Note: every value here is a machine-learned estimate of the named method's result; none was calculated or measured. Some random noise has been added.

The entry for the dopant-decorated vacancy BN2V in α-germanium records the estimated HSE06 overall cluster binding energy (all species neutral, positive when more stable than the fully separated parts) as 3.5 eV.
Estimated HSE06 puts the association energy (energy cost of separating the pair) for neutral pair from neutral constituents for the (S_i + S_N) complex in 2H-aluminum nitride at about 3.0 eV.
Here the complex binding energy (> 0 is attractive) for neutral defects for S on the C site adjacent to Pd at an interstitial site (S(C)–Pd(i)) in zinc-blende carborundum is given by estimated HSE06 as about 1.4 eV.
The interfacial dopant segregation energy for Al substituting for Ge located at the Ge(111)/PtSi boundary (remark: an idealized interface), according to estimated r2SCAN, is -1.57 eV.
At the estimated HSE06 level, the binding energy Eb (positive if bound) for neutral pair from neutral constituents for an Ag–Br defect pair (Ag_i–Br_C) in 4H-silicon carbide (P6_3mc) is about 0.58 eV.
For the best-site segregation energy (interface minus semiconductor interior) of Li on Ge(110) with Te on a host lattice site at the interface (remark: an idealized interface), estimated r2SCAN yields -2.01 eV.
The predicted binding energy (positive if they attract) (between neutral defects) for Hf on Ge's site next to interstitial Ti in diamond-cubic Ge (Fd-3m), using estimated HSE06, is about 1.5 eV.
The estimated r2SCAN prediction for the film-substrate work of separation (including relaxation, with the impurity remaining on the surface where it is more stable) of the NiAl(110)/ZrC(001) (rock salt type) interface with P at a coverage of 1/3 ML (remark: not checked against measurements) is 1.3 J/m^2.
Note that the estimated HSE06 binding energy (positive if they attract) (between neutral defects) for Ta_Al–Bi_O in θ-Al2O3 (C2/m) is 3.3 eV.
